Machine-learning estimates, not calculations

alpha-alumina (R-3c), (H_i–Na_Al) defect complex
functional: ML-estimated DFT-HSE06
binding energy Eb (isolated defects minus complex) for Na_Al× + H_i• → (Na_Al–H_i)•: 1 eV

InGaZnO4 (P2/m), Ba on Ga's site next to interstitial H, an ordered alloy
functional: ML-estimated DFT-HSE06
binding energy Eb (isolated defects minus complex) for Ba_Ga• + H_i• → (Ba_Ga–H_i)••: 0.2 eV

magnesium oxide (Fm-3m), (Nb_Mg–N_O) defect complex
functional: ML-estimated DFT-HSE06
binding energy Eb (isolated defects minus complex) for N_O′ + Nb_Mg••• → (N_O–Nb_Mg)••: 2.8 eV

wurtzite aluminum nitride, (Mn_Al–K_Al) defect complex
functional: ML-DFT-HSE06
binding energy Eb (isolated defects minus complex) for K_Al× + Mn_Al•• → (K_Al–Mn_Al)••: 0.8 eV